{"formula": "Cr₆Sc₂Cd", "sg": "P6/mmm", "xc": "ML-r2SCAN", "rms band velocity at the Fermi level [×10⁵ m/s]": 2.52}
{"formula": "ZnGa2GeN4", "sg": "Pc", "xc": "ML-DD-r2SCANH with spin-orbit coupling", "lowest direct band-to-band transition energy minus band gap in DD-r2SCANH [eV]": 0.000}
{"formula": "HoNiSi", "sg": "Pnma", "xc": "ML-r2SCAN", "remark": "4f moments left out", "μ_0M_s [T]": 0.027}
{"formula": "Ag₃GaAl₃Ti₈Mg", "sg": "P6₃/mmc", "xc": "ML-r2SCAN", "bandwidth of hyperbolic dispersion [eV]": 0.000}
{"formula": "WNiB2", "sg": "Pnma", "xc": "ML-r2SCAN", "single-crystal elastic constant C11 [GPa]": 522}
{"formula": "MoWTe₂O₂", "sg": "P6̄m2", "xc": "ML-r2SCAN+rVV10", "rms band velocity at the Fermi level [×10⁵ m/s]": 2.60}
{"formula": "film of orthorhombic Au₂O₃(010) on cubic GaAs(110)", "xc": "ML-r2SCAN+rVV10", "dipole-induced potential shift at the interface [eV]": 1.36}
{"formula": "Gd3Tl7", "sg": "Cmmm", "xc": "ML-r2SCAN", "modulus of elasticity [GPa]": 52}
{"formula": "Ga₂Ra₂O₅", "sg": "C2/m", "xc": "ML-r2SCAN shifted to the HSE06 gap", "RI at 589 nm": 1.86}
{"formula": "film of hexagonal GaN(101̄0) on hexagonal BN(0001), coincidence cell 2", "xc": "ML-r2SCAN+rVV10", "dipole-induced potential shift at the interface [eV]": 0.37}
{"formula": "HfAlB4", "sg": "Immm", "xc": "ML-r2SCAN", "imaginary part of the dielectric constant due to interband transitions at 1 eV": 15.2}
{"formula": "Zr4IrAu", "sg": "P4/mmm", "xc": "ML-r2SCAN", "average speed of sound [km s⁻¹]": 2.52}